Estimates, from a fitted model

For each compound: ML-estimated high-frequency dielectric constant; ML-estimated CTE [10⁻⁶/K]; ML-estimated bandgap [eV]; ML-estimated average atomic volume [Å³/atom]; ML-estimated bulk modulus [gigapascals]
Ca$_2$Na$_3$Cl$_7$ | 2.51 30.3 7.5 25.3 25
TlInTe$_{0.816}$S$_{1.224}$ | 8.8 11.7 1.5 28.3 29
CoCaBr$_5$ | 3.59 25.2 2.7 30.0 14
K$_{0.01}$Li$_{0.99}$F | 1.93 34.8 12.7 8.35 67
CuRbF$_3$ | 2.64 19.6 3.2 14.40 49
Ti0.3Cu0.7C0.98 | 8.3 10.3 1.6 12.12 100
Al0.91Ga0.09N | 4.22 4.1 5.7 10.55 210
Sn$_3$As$_4$ | 21.6 14.3 0.58 24.5 48
CdBi2Se4 | 15.1 14.0 0.63 27.9 46
Sn$_3$Tl$_2$TeS$_5$ | 9.8 16.4 1.3 27.6 23
TlAsO2 | 4.65 20.5 2.8 18.57 24
NbTaO$_5$ | 4.42 -1.4 3.5 14.93 120
KSc3F10 | 2.17 10.3 9.1 13.59 66
Ag$_2$La$_2$Rb$_2$SeS$_4$ | 5.1 17.1 2.7 27.5 36
Tb$_3$Li$_{0.01}$Ga$_{4.99}$O$_{12}$ | 3.66 7.7 4.8 11.68 180
Sc$_2$Se$_3$ | 8.1 12.2 1.5 23.9 56
Ni$_3$ScLaNa$_6$O$_9$ | 3.74 16.8 2.9 12.29 100
Te$_2$S$_3$F$_{30}$ | 1.80 33.3 7.0 14.50 7.4
In$_{0.13}$Al$_{0.64}$Ga$_{0.2185}$B$_{0.0115}$N [P6$_3$mc] | 4.57 4.6 4.2 11.16 190
Pt$_{0.3}$Ti$_{0.7}$N$_{1.11}$O$_{0.1}$ | 14.0 7.0 0.9 10.43 260
Mg$_{0.35}$Ta$_{1.65}$Pb$_{1.83}$O$_{6.39}$ | 5.5 6.8 3.8 13.73 100
AgSrBF$_6$ | 2.03 21.0 5.7 13.34 50
SmFeS3 | 10.0 13.7 0.74 19.40 80
Tm$_4$Li$_6$S$_9$ | 5.00 16.4 3.4 19.40 52
Pb$_{1.83}$Mg$_{0.22}$Nb$_{1.78}$O$_{6.39}$ | 5.7 7.8 3.5 13.99 90
Fe$_2$Al$_2$CaO$_7$ | 3.45 6.2 2.6 12.42 120
ZnSm$_2$O$_4$ | 3.99 8.9 4.3 14.69 130
Zn$_2$GaCa$_3$PN$_6$ | 5.0 9.9 2.9 12.70 120
Eu$_2$Cl$_{0.06}$O$_{2.94}$ | 4.27 10.0 4.2 15.68 140
Sn0.9667Si0.0299Te | 44.4 18.9 0.25 31.6 37
Lu$_4$GeS$_8$ | 6.2 10.0 2.6 21.4 76
MoLa$_{10}$N$_4$O$_{12}$ | 4.96 9.9 2.4 16.50 110